Estimates from a network trained on simulations for real and hypothetical materials (not first-principles results):

Crystal, Space group, Case, Theory, VBM depth below vacuum [eV]
RhYO3, Pnma, "(010) facet, from the bulk band edges", ML-HSE06, 6.68
SnMnCu2Se4, I-42m, "(103) facet, from the bulk band edges", ML-r²SCAN, 5.21